Compound, Space group, Theory, "E_onset (direct absorption, α = 1/μm) [eV]"
P₄S₁₀, P1̄, ML-r²SCAN+rVV10 shifted to the HSE06 gap, 3.24
Tl₅ScS₄, C2/m, ML-r²SCAN+rVV10 shifted to the HSE06 gap, 1.75
Tm₂V₉S₁₁, Cm, ML-r²SCAN+rVV10 shifted to the HSE06 gap, 1.50
Rb₃Y₃HfS₈, R3̄m, ML-r²SCAN shifted to the HSE06 gap, 3.35
Zr₁₁VO₂₄, Pmm2, ML-r²SCAN+U shifted to the HSE06 gap, 4.19
SrZnSbBr, R3̄m, ML-r²SCAN+rVV10 shifted to the HSE06 gap, 1.67
Ag2PAlTe4, I-42m, ML-r²SCAN+rVV10 shifted to the HSE06 gap, 0.93
BaTl2O4, P4122, ML-r²SCAN shifted to the HSE06 gap, 1.94
Ge16H8I2N2O2, P21/c, ML-r²SCAN+rVV10 shifted to the HSE06 gap, 1.60
Sr₂Co₃O₃Se₂, Pbam, ML-r²SCAN shifted to the HSE06 gap, 3.23
Na2NbOF5, C2, ML-r²SCAN shifted to the HSE06 gap, 6.78
Li₂Lu₂B₂TeO₁₀, P2₁/c, ML-r²SCAN shifted to the HSE06 gap, 5.61
CaZnP2O7, P-1, ML-r²SCAN shifted to the HSE06 gap, 7.26
N6H8O5, P2/c, ML-r²SCAN+rVV10 shifted to the HSE06 gap, 4.46
Cu₁₆Bi₇Sb₈PtS₃₂, P1, ML-r²SCAN shifted to the HSE06 gap, 1.03
AlHf₂VO₆, P1, ML-r²SCAN+U shifted to the HSE06 gap, 2.35
Mg₂InIrS₆, R3, ML-r²SCAN shifted to the HSE06 gap, 1.21
RaBiAsO₆, P2/c, ML-r²SCAN shifted to the HSE06 gap, 3.28
BaMg₂V₂O₈, I4₁/acd, ML-r²SCAN shifted to the HSE06 gap, 5.14
Fr(NH₃)₂NH₂, C222₁, ML-r²SCAN+rVV10 shifted to the HSE06 gap, 3.67
Mg2VO2(AlO3), Pbam, ML-r²SCAN+U shifted to the HSE06 gap, 3.12
TlLiNpCl6, P-31c, ML-r²SCAN+rVV10 shifted to the HSE06 gap, 3.38
PbZr(PO4)2, C2/m, ML-r²SCAN shifted to the HSE06 gap with spin–orbit coupling, 5.39
Sr3Zn6Si4TeO20, C2/m, ML-r²SCAN shifted to the HSE06 gap, 5.38
C₁₀H₈MgF₄I₆, P1, ML-r²SCAN+rVV10 shifted to the HSE06 gap, 3.88
B3N3H3Cl3, Pnma, ML-r²SCAN+rVV10 shifted to the HSE06 gap, 7.38
Sr4Np6NbBiO23, P2, ML-r²SCAN shifted to the HSE06 gap, 2.85
Ga₂MgBr₈, C2/m, ML-r²SCAN+U+rVV10 shifted to the HSE06 gap, 4.14
Cs₂K₃TlI₆, C2/m, ML-r²SCAN+rVV10 shifted to the HSE06 gap, 4.49
RbHf2Cu2Bi2Cl14, P21, ML-r²SCAN+rVV10 shifted to the HSE06 gap, 1.17
BaMg2Hf2O7, I4/mmm, ML-r²SCAN shifted to the HSE06 gap, 5.93
ordered Cs₀.₅Na₁.₅S, P1̄, ML-r²SCAN shifted to the HSE06 gap, 3.45